compound, space group, case, theory, remark, result
VAlO2, R-3m, temperature: 300, ML-DFT-r2SCAN, -, "isotope-pure κ_ph at T = 300 K, averaged over directions (BTE, r2SCAN) 40 W/mK"
SrSi on AlN(0001), -, -, ML-r2SCAN with HSE06 band edges, this method failed a lab check, Φ_Bn 1.55 eV
Sc4MnPt5, P4/mmm, "Mn_Sc + Sc_Mn antisite pair, charge: 0", ML-DFT-r2SCAN, -, close anti-site pair energy 0.33 eV
BaOs2P2, I4/mmm, (211) surface, ML-DFT-r2SCAN, -, electron work function 3.63 eV
Y3GeS2, P-3m1, "S diffusion via vacancies, path: the easiest", ML-r2SCAN on a learned potential's paths, -, activation barrier for hopping 2.68 eV
NaCaP, F-43m, -, ML-r2SCAN0, -, static dielectric constant 9.2
Li3Gd2(AlO3)3, P2_1/c, (100) surface, ML-DFT-r2SCAN, -, valence band maximum below the vacuum level 5.27 eV
MgZn2Be2Te5, P3m1, (0001) surface, ML-r2SCAN+rVV10, -, surface energy per unit area 0.46 J m-2
SrYBS4, P2_1/m, Mg_Y center, ML-r2SCAN+rVV10 with HSE06 band edges, further charges may be stable, (−/0) defect level above the top of the valence band 0.53 eV
TiBO3, Pmn21, "S on O's site, in the growth that favours it most", ML-r2SCAN with HSE06 band edges, further charges may be stable, formation energy with the Fermi level at midgap 1.82 eV
LaBiS3, P21/m, -, ML-r2SCAN and r2SCAN+rVV10, -, static dielectric constant 37.7
Mg2HfO4, P4_2/mnm, -, ML-DFT-r2SCAN, -, clamped-ion dielectric permittivity ε(∞) 3.43
LaIrAs2, P4/nmm, "neutral V_As center, As-rich limit", ML-r2SCAN+rVV10, -, E_f 1.38 eV
ScInTe3, R3m, Co on Sc's site, ML-r2SCAN with HSE06 band edges, further charges may be stable, (−/0) defect level above the top of the valence band 0.28 eV
MnV7Cu5Ag2, C2/m, -, ML-DFT-r2SCAN, -, heat of formation 0.05 eV/atom
La2PdSiO6, Pmma, -, ML-DFT-r2SCAN, -, shear modulus 46.3 GPa
Nb2Pd9Cu, Ama2, -, ML-DFT-r2SCAN, -, predicted energy gap 0.00 eV
Gd3O3S, R-3, at T = 300 K, ML-DFT-r2SCAN, -, k_L (no isotope scattering) 11.2 W/mK
amorphous Al49Mg24Si19Ti8 oxide, -, -, ML-DFT-HSE06, a learned potential made the glass, predicted band gap (tail states included) 4.67 eV
Ba2Ca4GeO8, Fm-3m, (110) surface, ML-DFT-r2SCAN, -, valence band maximum below the vacuum level 3.25 eV
RbKS, Pnma, B_S center, ML-DFT-HSE06, further charges may be stable, (−/0) defect level above the top of the valence band 2.84 eV
Nb5V5C12, P6_3/mcm, -, "ML-r2SCAN, from the Fermi surface", -, average plasma frequency ω_p 2.95 eV
Ba3In3Sn, C2/m, -, ML-DFT-r2SCAN, -, predicted energy gap 0.00 eV
ordered Si0.75Ge2.25P4, I-42m, -, ML-DFT-r2SCAN, -, average electron effective mass 0.42 m0